# Surrogate-model predictions for possibly hypothetical materials (not simulated directly)

We ran ML-r2SCAN+rVV10 with HSE06 band edges on Mg on Cu's site in AgCuCdSiTe4 (space group I-4) (remark: further charges may be stable) and found that its transition level ε(+1/0) measured from the VBM is 1.12 eV.
We ran ML-r2SCAN on Cr2Au6Cu (space group Fmmm) and found that its plasma frequency is 4.65 eV.
When ZrK₂Cl₄F₂ (space group P2₁/m) is calculated with ML-r2SCAN+rVV10, the shear modulus is 9.0 GPa.
When a CuS₂/6H-SiC(0001) Schottky contact is calculated with ML-r2SCAN, the energy per unit interface area is 0.86 J/m2.
We ran ML-r2SCAN+rVV10 on half-Heusler HoNiSb(110) on tetragonal HfO₂(001) (remark: this method failed a lab check) and found that its work of separation is 1.42 J/m2.
When the V-Ni-Rh compound V₂Ni₅Rh₂ (space group P1̄) is calculated with ML-HSE06, the predicted electronic band gap is 0.00 eV.
When cubic RbCl(100) on trigonal MgBe₂N₂(0001) is calculated with ML-r2SCAN+rVV10 (remark: this method failed a lab check), the work of separation is 0.24 J/m2.
When a Sb/InP(001) Schottky contact is calculated with ML-r2SCAN, the energy per unit interface area is 0.56 J/m2.
When an isolated Ge impurity in palladium (Pd) is calculated with ML-r2SCAN, the solution energy relative to the elemental solute is -1.45 eV.
When a film of TiSi₂(111) [Fddd] on cubic C(100) is calculated with ML-r2SCAN+rVV10 with HSE06 band edges (remark: this method failed a lab check), the electron barrier height is 4.22 eV.
We ran ML-r2SCAN+rVV10 on hexagonal Hf₅Ge₃(101̄0) on δ-NbN(100) (remark: this method failed a lab check) and found that its work of separation is 3.23 J/m2.
We ran ML-r2SCAN on the lanthanum titanium oxide LaTi₇O₁₂ (space group P1) and found that its formation energy per atom is -3.24 eV/atom.